Neural-network predictions for real and hypothetical materials

We ran an ML model of a dielectric-dependent hybrid + spin-orbit coupling on the La$_{0.5}$Y$_{0.5}$LuO$_3$/La$_{0.5}$Bi$_{0.5}$In$_{0.5}$Lu$_{0.5}$O$_3$ heterojunction (substrate: PrScO$_3$(001)) (remark: this method failed a lab check) and found that its CBO (La$_{0.5}$Bi$_{0.5}$In$_{0.5}$Lu$_{0.5}$O$_3$ relative to La$_{0.5}$Y$_{0.5}$LuO$_3$) is -2.08 eV.

We ran ML-r2SCAN+rVV10 with HSE06 band edges on an In$_\text{Si}$ center in SiS$_2$ (silicon disulfide) [#14] (remark: further charges may be stable) and found that its (0/−1) acceptor level above the valence band is 1.16 eV.

When a B$_\text{Ti}$ center in TiO$_2$ (titania) [#136] is calculated with ML-HSE06 (remark: further charges may be stable), the (+1/0) donor level above the valence band is 0.46 eV.

We ran ML-r2SCAN+U on KNiTeO$_6$ [#149] and found that its electronic dielectric constant is 4.04.

We ran ML-r2SCAN with HSE06 band edges on a N$_\text{Se}$ center in wurtzite-stannite Cu$_2$MgSiSe$_4$ (remark: further charges may be stable) and found that its (0/−1) acceptor level above the valence band is 0.46 eV.

When a-Si$_{0.73}$La$_{0.27}$O$_x$ is calculated with ML-r2SCAN+rVV10 (remark: a learned potential made the glass), the density ρ is 3.56 g/cm³.

We ran ML-r2SCAN+rVV10 on a-Te$_{0.72}$Ta$_{0.28}$O$_x$ (remark: a learned potential made the glass) and found that its density ρ is 6.11 g/cm³.

When silicon dissolved at low concentration in Au (gold) [#194] is calculated with ML-r2SCAN, the dissolution energy from the elemental solute is 0.92 eV.

When NbSn$_2$(310) surface [#141] is calculated with ML-r2SCAN, the surface energy per unit area is 1.08 J m⁻².

We ran ML-r2SCAN+rVV10 on Cu$_2$SiS [#63] and found that its compression modulus is 102 GPa.

We ran ML-r2SCAN on MgRhO3 [R-3] and found that its compression modulus is 179 GPa.

When Re in Cu at 450 K is calculated with ML-r2SCAN, the Gibbs free energy of grain boundary segregation is -0.27 eV.

We ran ML-r2SCAN on palladium dissolved at low concentration in bcc chromium metal and found that its dissolution energy from the elemental solute is 0.51 eV.

We ran ML-r2SCAN+rVV10 on Pt$_3$S$_2$(11$\bar{2}$0) surface [#155] and found that its work function is 5.41 eV.

We ran ML-HSE06 on TiNb$_2$CrN$_8$ [#90] and found that its predicted VBM–CBM gap is 0.34 eV.

When BaSi$_2$ (barium disilicide) [#12] is calculated with ML-r2SCAN (remark: without LO-TO splitting), the top zone-centre optical mode is 483 cm⁻¹.

We ran an ML model of a learned potential on a-Ge–Sb–S (20 at.% Ge, 6 at.% Sb and 74 at.% S) and found that its density ρ is 2.55 g/cm³.

When the (01-12) surface of Y6Mg2Ni12Ge11Ru5 [P3m1] is calculated with ML-RPBE, the H adsorption energy (RPBE) is -0.75 eV.

When V$_3$AlB$_2$ [#194] is calculated with ML-r2SCAN+rVV10, the predicted VBM–CBM gap is 0.00 eV.

We ran ML-r2SCAN on ruthenium containing dissolved sulfur at 900 kelvin and found that its Gibbs free energy of grain boundary segregation is -1.62 eV.

We ran ML-r2SCAN+rVV10 on Tl$_3$Cd$_2$Cu$_9$SeS$_7$ [#64] and found that its valence-band hole effective mass is 1.21 m₀.

When Fe$_3$CoNi$_6$(20$\bar{1}$) surface [#11] is calculated with an ML model of the study of adsorption in HSE06+D4 (starting from r2SCAN's structures), the S adsorption energy (HSE06+D4) is -2.20 eV.

We ran ML-r2SCAN+rVV10 on Na$_2$MgCdSbP(10$\bar{1}$) surface [#5] and found that its ionisation energy is 3.68 eV.

We ran ML-r2SCAN on Ca$_2$Pt$_4$Zn$_3$Al [#115] and found that its compression modulus is 111 GPa.

We ran ML-r2SCAN+rVV10 on Ca$_2$MgBi$_2$ [#36] (temperature: 300) and found that its isotopically pure average lattice thermal conductivity at room temperature (r2SCAN, BTE) is 1.32 W/m·K.

We ran ML-r2SCAN+rVV10 on Ba$_6$O$_5$ [#2] and found that its enthalpy of formation is -2.55 eV/atom.

When a-La$_{0.43}$Si$_{0.43}$Al$_{0.14}$O$_x$ is calculated with ML-r2SCAN (remark: a learned potential made the glass), the predicted band gap including tail states is 4.51 eV.

When the (Zn_Y + Y_Zn) defect complex in Y$_3$Zn [#62] (charge: 0) is calculated with ML-r2SCAN, the formation energy of a pair of neighbouring anti-site defects is 1.99 eV.

When PHF2 [P212121] is calculated with ML-r2SCAN+rVV10, the electron effective mass m* is 1.23 m₀.

When CaLa$_2$ZrAs$_4$(100) surface [#10] is calculated with ML-r2SCAN+rVV10, the work function is 4.07 eV.

We ran ML-r2SCAN with HSE06 band edges on the interface between CaSi and β-Ga$_2$O$_3$(100) (remark: this method failed a lab check) and found that its n-type Schottky barrier is -0.06 eV.

We ran ML-r2SCAN on Rb3Au2Br [P4/mmm] and found that its electronic dielectric constant is 4.27.